Output of a DFT surrogate for possibly hypothetical materials (not first-principles results):

Calculations on cubic magnesium fluorozirconate with ML-DFT (r2SCAN) yield a rigidity modulus of 41.0 GPa. Calculations on Ac2MgHfTe6 (space group P21/c) with ML-r²SCAN+rVV10 yield a rigidity modulus of 23.6 GPa. Calculations on Hf4Zn3Si (space group Im-3m) with ML-DFT (r2SCAN) yield a rigidity modulus of 54 GPa. Calculations on Fe2Se3S (space group Pm) with ML-DFT (r2SCAN) yield a rigidity modulus of 109 GPa.